Machine-learning estimates, not calculations

compound, space group, case, method, remark, +4/+2 level relative to the VBM [eV]
monoclinic HfO2, P21/c, "complex of Sn on the Hf site and an extra, interstitial C atom", ML-HSE06, shallow levels aren't counted, 2.67